Surrogate-model predictions

Mg on Al's site next to Sc on Al's site in θ-Al2O3 was studied in estimated HSE06 (remark: shallow levels aren't counted), where its thermodynamic charge transition level (0/-1) from the valence band equals 0.73 eV.